Calculated results with some random noise added

According to approximate HSE06, the Al_Hf defect in ferroelectric orthorhombic HfO₂ (remark: the host may rearrange around Al_Hf(+1)) has a charge-state transition level (+1/0) referenced to the VBM of -0.16 eV.